{"compound": "a-Al0.42Si0.28B0.18Ba0.12O1.58", "method": "ML-r²SCAN+rVV10", "remark": "a learned potential made the glass", "Young's modulus of elasticity [GPa]": 67}
{"compound": "amorphous La53Ge23Hf20B4 oxide", "method": "ML-r²SCAN+rVV10", "remark": "a learned potential made the glass", "Young's modulus of elasticity [GPa]": 87}